ML estimates for real and hypothetical materials.

## Pt(111) on a Li3PO4(110) substrate
ML-r²SCAN+rVV10 results
remark: this method failed a lab check
W_sep: 0.6 J/m²

## Pt(111) on B-ended NbB2(0001) (aluminium diboride structure)
ML-r²SCAN+rVV10 results
remark: this method failed a lab check
W_sep: 3.9 J/m²

## Sb(0001) on a TiO2-terminated SrTiO3(001) substrate
ML-r²SCAN+rVV10 results
remark: this method failed a lab check
W_sep: 0.4 J/m²

## Cu3Au(111) on a C-terminated WC(0001) substrate
ML-r²SCAN+rVV10 results
remark: this method failed a lab check
W_sep: 3.8 J/m²